ML estimates for possibly hypothetical materials

Calculations on a (311)-oriented surface of magnesium selenide (#225) (from the bulk band edges) with ML-DFT-HSE06 yield an ionization energy of 5.81 eV.

Calculations on a monoclinic ZrS₃(001)/GaSe(0001) [P6₃/mmc] stack with ML-r²SCAN+rVV10 with HSE06 band edges yield a valence band step from GaSe to ZrS₃ of -1.27 eV.